Within an ML model of a dielectric-dependent hybrid + SOC, the junction between SrHfO3 and NaTaO3, (001) orientation, at the in-plane lattice constant of K0.5Na0.5TaO3 (remark: this method failed a lab check) is found to have a band offset CBM(second layer) − CBM(first layer) of -1.96 eV.
amorphous Al46Hf29Ti17Zr8 oxynitride with 40% N was studied in ML-r2SCAN+rVV10 (remark: a learned potential made the glass), where its gravimetric density equals 5.85 g/cc.
Within ML-r2SCAN meta-GGA, CaGa5Cu6Au3 (I4/mmm, tetragonal) is found to have a free-carrier plasma frequency of 5.43 eV.
Within ML-r2SCAN+rVV10, a-Te0.51Si0.36Zr0.13O2 (remark: a learned potential made the glass) is found to have a gravimetric density of 4.42 g/cc.
Within ML-r2SCAN+rVV10, a-Ge0.16Si0.18Sb0.11Te0.55 (remark: a learned potential made the glass) is found to have a gravimetric density of 5.00 g/cc.
LiGeSeS (Cmc2_1, orthorhombic) was studied in ML-r2SCAN meta-GGA, where its electron effective mass m* equals 0.52 m_0.
Within ML-HSE06 + SOC, Si0.15625Ge0.84375/Ge0.9375Si0.0625 on Ge(001) (remark: this method failed a lab check) is found to have a band offset CBM(second layer) − CBM(first layer) of -0.01 eV.
A substitutional fluorine impurity at the selenium site (F_Se) in Cu2CdGeSe2S2 (Fmm2, orthorhombic) (defect formation energy minimized over growth conditions) was studied in ML-r2SCAN with HSE06 band edges (remark: further charges may be stable), where its energy of defect formation with the Fermi level at the gap centre equals 1.17 eV.
Within ML-r2SCAN meta-GGA, Cu5CoO8 (R3, rhombohedral) is found to have an estimated band gap of 0.07 eV.
La2AgAlS5 (Cmc21) was studied in ML-HSE06 hybrid DFT, where its clamped-ion dielectric permittivity ε(∞) equals 6.55.
Sr3ZnGe2 (Ibam) was studied in ML-r2SCAN meta-GGA, where its electron effective mass m* equals 0.43 m_0.
Within ML-DFT (PBEsol), the Re2Al (103) surface (I4/mmm, tetragonal) is found to have a work function of 5.01 eV.
The (01-11) surface of WSi2As4 (R3m) was studied in ML-r2SCAN meta-GGA, where its E_surf equals 0.82 J m⁻².
the CaIn2Se4 (101) surface (Fddd, orthorhombic) (from the bulk band edges) was studied in ML-HSE06 hybrid DFT, where its IP equals 6.46 eV.
Within ML-r2SCAN meta-GGA, the Co15CuB16 (001) surface (Pm, monoclinic) is found to have an E_surf of 2.34 J m⁻².
Within an ML model of a dielectric-dependent hybrid + SOC, the junction between KTaxNb1−xO3 (x = 0.5) and KTaxNb1−xO3 (x = 0.75), (001) orientation, at the in-plane lattice constant of SrTiO3 (remark: this method failed a lab check) is found to have a band offset VBM(first layer) − VBM(second layer) of 0.05 eV.
Within ML-r2SCAN meta-GGA, a neutral tantalum monovacancy (V_Ta) in PbTa2O6 (lead metatantalate) (Pnma, orthorhombic) (Ta-rich) is found to have a defect formation enthalpy ΔHf of 14.69 eV.
Within ML-r2SCAN+rVV10 with HSE06 band edges, a Pt(111) (Fm-3m) contact on SrSi6N8(100) (Imm2) (remark: this method failed a lab check) is found to have an electron barrier height of 2.50 eV.
Within ML-r2SCAN+rVV10, Ag2HgSiTe2S2 (Fmm2, orthorhombic) is found to have an electron effective mass m* of 0.155 m_0.
Within ML-r2SCAN+rVV10, a-Zn0.1Te0.57Se0.33 (remark: a learned potential made the glass) is found to have a Young's modulus of elasticity of 19.9 GPa.
Within ML-r2SCAN+U+rVV10, Rb2MoCl6 (Fm-3m, cubic) is found to have a mh of 3.9 m_0.
Within ML-r2SCAN with hybrid band edges, the InTaO4/Ge7Sn interface (remark: a learned potential made the glass; this method failed a lab check) is found to have a ΔEc (insulator minus the semiconductor) of 1.53 eV.
the K6MnSe4 (11-20) surface (P6_3mc, hexagonal) (from the bulk band edges) was studied in ML-r2SCAN+rVV10, where its IP equals 2.62 eV.
Within ML-HSE06 + SOC, the junction between GaAs1−xPx (x = 0.125) and Ge1−xSnx (x = 0.125), (110) orientation, at the in-plane lattice constant of Ge0.90625Sn0.09375 (remark: this method failed a lab check) is found to have a band offset VBM(first layer) − VBM(second layer) of -0.72 eV.